{"compound": "monoclinic K2RbNaHf2Se6", "space_group": "C2/m, #12", "method": "ML-r²SCAN+rVV10", "remark": "without LO-TO splitting", "top optical phonon [cm⁻¹]": 227}
{"compound": "rhombohedral CaBi2RuO6", "space_group": "R3, #146", "method": "ML-r2SCAN", "remark": "without LO-TO splitting", "top optical phonon [cm⁻¹]": 632}
{"compound": "tetragonal SrSnSe2", "space_group": "P4/mmm, #123", "method": "ML-r²SCAN+rVV10", "remark": "without LO-TO splitting", "top optical phonon [cm⁻¹]": 144}
{"compound": "KRbAlGaSe4", "space_group": "I4/mcm", "method": "ML-r²SCAN+rVV10", "remark": "without LO-TO splitting", "top optical phonon [cm⁻¹]": 384}
{"compound": "monoclinic Ba3Na4SnBi4", "space_group": "C2/m, #12", "method": "ML-r²SCAN+rVV10", "remark": "without LO-TO splitting", "top optical phonon [cm⁻¹]": 185}
{"compound": "cubic Mo5Ge3", "space_group": "Im-3m, #229", "method": "ML-r2SCAN", "remark": "without LO-TO splitting", "top optical phonon [cm⁻¹]": 288}
{"compound": "monoclinic TmCrO4(OH)", "space_group": "P21/c, #14", "method": "ML-r2SCAN", "remark": "without LO-TO splitting", "top optical phonon [cm⁻¹]": 3623}
{"compound": "monoclinic Rh2Pb3Se12", "space_group": "P2/m, #10", "method": "ML-r²SCAN+rVV10", "remark": "without LO-TO splitting", "top optical phonon [cm⁻¹]": 280}
{"compound": "K2Ac2MnO7", "space_group": "R-3c", "method": "ML-r2SCAN", "remark": "without LO-TO splitting", "top optical phonon [cm⁻¹]": 654}
{"compound": "ScIn2Ni3O9", "space_group": "P3m1", "method": "ML-r²SCAN+U", "remark": "without LO-TO splitting", "top optical phonon [cm⁻¹]": 682}
{"compound": "monoclinic Bi4Te5Se", "space_group": "Cm, #8", "method": "ML-r²SCAN+rVV10", "remark": "without LO-TO splitting", "top optical phonon [cm⁻¹]": 154}
{"compound": "monoclinic Y2Be3B6O15", "space_group": "Cc, #9", "method": "ML-r2SCAN", "remark": "without LO-TO splitting", "top optical phonon [cm⁻¹]": 1348}
{"compound": "monoclinic LiAlTi2Se6", "space_group": "Cm, #8", "method": "ML-r2SCAN", "remark": "without LO-TO splitting", "top optical phonon [cm⁻¹]": 369}
{"compound": "Fe3PtC", "space_group": "Pm-3m", "method": "ML-r2SCAN", "remark": "without LO-TO splitting", "top optical phonon [cm⁻¹]": 691}
{"compound": "Cd4Bi2Te2S7", "space_group": "R-3m", "method": "ML-r²SCAN+rVV10", "remark": "without LO-TO splitting", "top optical phonon [cm⁻¹]": 294}
{"compound": "Zn3AlPS3", "space_group": "R3m", "method": "ML-r²SCANh", "remark": "without LO-TO splitting", "top optical phonon [cm⁻¹]": 464}
{"compound": "K4Cr3Mo3Se2O24", "space_group": "P21", "method": "ML-r2SCAN", "remark": "without LO-TO splitting", "top optical phonon [cm⁻¹]": 984}
{"compound": "orthorhombic Cs2PtSb2", "space_group": "Cmcm, #63", "method": "ML-r²SCAN+rVV10", "remark": "without LO-TO splitting", "top optical phonon [cm⁻¹]": 211}
{"compound": "trigonal strontium arsenide", "space_group": "P-3m1, #164", "method": "ML-r²SCAN+rVV10", "remark": "without LO-TO splitting", "top optical phonon [cm⁻¹]": 164}
{"compound": "Ba4Pb2O9", "space_group": "P-4m2", "method": "ML-r2SCAN", "remark": "without LO-TO splitting", "top optical phonon [cm⁻¹]": 672}
{"compound": "triclinic TiZnAu2F10", "space_group": "P-1, #2", "method": "ML-r²SCAN+rVV10", "remark": "without LO-TO splitting", "top optical phonon [cm⁻¹]": 649}
{"compound": "rhombohedral Sr9Ca17CdO27", "space_group": "R3m, #160", "method": "ML-r²SCANh", "remark": "without LO-TO splitting", "top optical phonon [cm⁻¹]": 528}
{"compound": "triclinic NaPaPd2SeS4", "space_group": "P-1, #2", "method": "ML-r²SCAN+rVV10", "remark": "without LO-TO splitting", "top optical phonon [cm⁻¹]": 370}
{"compound": "monoclinic Na3Tl2Fe3Ti4O12", "space_group": "C2/m, #12", "method": "ML-r²SCAN+U", "remark": "without LO-TO splitting", "top optical phonon [cm⁻¹]": 669}